Predictions of a model fitted to DFT for possibly hypothetical materials.

ML-r2SCAN+rVV10 run on Al₅Be₅Ta₁₂Ti₈ [I422] finished: incompressibility = 161 GPa
ML-r2SCAN+rVV10 run on Mg2FeGaO6 [P21/c] finished: incompressibility = 193 GPa
ML-r2SCAN+rVV10 run on Bi₂Cu₅Si₄ [P3̄m1] finished: incompressibility = 69 GPa
ML-r2SCAN run on AsCuPb [P4/nmm] finished: incompressibility = 48.0 GPa